Predictions of a model fitted to DFT for known or invented materials:

Calculations on Mg$_{2}$In$_{3}$Ge$_{6}$Pd$_{4}$ [Imma] with ML-r2SCAN meta-GGA yield a ΔH$_{f}$ of -0.26 eV/atom.
With ML-r2SCAN+rVV10, we obtain for CaIn$_{4}$P$_{4}$Te [Imm2] a ΔH$_{f}$ of -0.56 eV/atom.